Estimated by a model fitted to DFT

Task: estimate the ML-predicted r²SCAN+rVV10 result for VIr₃ (110) (Pm3̄m) on top of TmAu (110) (Pm3̄m).
Answer: work of interfacial separation 3.98 J m-2

Q: What does ML-predicted r²SCAN+rVV10 give for TaSb₂ (001) (C2/m) on top of Ti₃Al (0001) (P6₃/mmc)?
A: The work of interfacial separation is 3.57 J m-2.

Task: estimate the ML-predicted r²SCAN+rVV10 result for Ta₂C (011̄1) (P3̄m1) on top of HfN (100) (Fm3̄m).
Answer: work of interfacial separation 2.97 J m-2

Q: What does ML-predicted r²SCAN+rVV10 give for I4/m Ta4N5(100) on I4/mmm Bi2O2Se(112) (remark: this method failed a lab check: work of separation)?
A: The work of interfacial separation is 2.05 J m-2.

Q: What does ML-predicted r²SCAN+rVV10 give for CoGe (001) (C2/m) on top of Ta₃S₂ (010) (Aem2)?
A: The work of interfacial separation is 1.4 J m-2.

Q: What does ML-predicted r²SCAN+rVV10 give for Nb(110) on Mo-ended Mo3Si(001) (A15 structure) (remark: this method has passed no lab check, and failed one on pairs that react)?
A: The work of separation (WoS) is 4.31 J m-2.

Task: estimate the ML-predicted r²SCAN+rVV10 result for P-3m1 Ta2C(0001) on Fd-3m LaRu2(111).
Answer: work of interfacial separation 3.28 J m-2

Q: What does ML-predicted r²SCAN+rVV10 give for Os (0001) (P6₃/mmc) on top of Zr₅Te₆ (112̄0) (P3̄m1)?
A: The work of interfacial separation is 3.14 J m-2.

Task: estimate the ML-predicted r²SCAN+rVV10 result for Cu₃Sn (001) (Pmmn) on top of Ge₄As₂Te₇ (0001) (R3̄m) (remark: this method failed a lab check: work of separation).
Answer: work of interfacial separation 0.5 J m-2

Task: estimate the ML-predicted r²SCAN+rVV10 result for Sc₃InN (110) (Pm3̄m) on top of SrBi₂O₄ (100) (C2/m) (remark: this method failed a lab check: work of separation).
Answer: work of interfacial separation 1.25 J m-2

Q: What does ML-predicted r²SCAN+rVV10 give for In (110) (I4/mmm) on top of Pd₁₃Te₃ (100) (Fd3̄m)?
A: The work of interfacial separation is 2.94 J m-2.

Q: What does ML-predicted r²SCAN+rVV10 give for Fm-3m TiC(100) on Fm-3m YSb(100)?
A: The work of interfacial separation is 1.53 J m-2.

Q: What does ML-predicted r²SCAN+rVV10 give for Ca (001) bonded to VC (001) (rock salt structure) (remark: this method has passed no lab check, and failed one on pairs that react)?
A: The work of separation (WoS) is 1.83 J m-2.

Q: What does ML-predicted r²SCAN+rVV10 give for YB₁₂ (111) (Fm3̄m) on top of NdCd (110) (Pm3̄m)?
A: The work of interfacial separation is 3.35 J m-2.

Q: What does ML-predicted r²SCAN+rVV10 give for V (110) bonded to Re-ended ReB₂ (0001) (rhenium diboride structure) (remark: this method has passed no lab check, and failed one on pairs that react)?
A: The work of separation (WoS) is 6.05 J m-2.

Q: What does ML-predicted r²SCAN+rVV10 give for Ga (100) (Cmce) on top of MgCO₃ (101̄4) (R3̄c) (remark: this method failed a lab check: work of separation)?
A: The work of interfacial separation is 0.37 J m-2.

Q: What does ML-predicted r²SCAN+rVV10 give for TiTc (111) (Pm3̄m) on top of ZrS₂ (0001) (P3̄m1) (remark: this method failed a lab check: work of separation)?
A: The work of interfacial separation is 2.08 J m-2.

Task: estimate the ML-predicted r²SCAN+rVV10 result for HfO₂ (001) (Pbca) on top of K₂PdCl₄ (001) (P4/mmm).
Answer: work of interfacial separation 0.29 J m-2

Task: estimate the ML-predicted r²SCAN+rVV10 result for Cu (100) (Fm3̄m) on top of Ru (101̄0) (P6₃/mmc).
Answer: work of interfacial separation 3.98 J m-2

Q: What does ML-predicted r²SCAN+rVV10 give for P21/m TaS3(10-1) on R-3m RbTmO2(10-14) (remark: this method failed a lab check: work of separation)?
A: The work of interfacial separation is 0.57 J m-2.

Task: estimate the ML-predicted r²SCAN+rVV10 result for R-3 ScCl3(0001) on P63/mmc MoTe2(0001).
Answer: work of interfacial separation 0.25 J m-2

Q: What does ML-predicted r²SCAN+rVV10 give for CaI₂ (0001) (P3̄m1) on top of CaP (101̄0) (P6̄2m)?
A: The work of interfacial separation is 0.33 J m-2.

Task: estimate the ML-predicted r²SCAN+rVV10 result for Ru₂Si (010) (Pnma) on top of TiAl (001) (P4/mmm).
Answer: work of interfacial separation 5.23 J m-2

Q: What does ML-predicted r²SCAN+rVV10 give for TbHg (110) (Pm3̄m) on top of Cu₂SnTe₃ (010) (Imm2)?
A: The work of interfacial separation is 1.59 J m-2.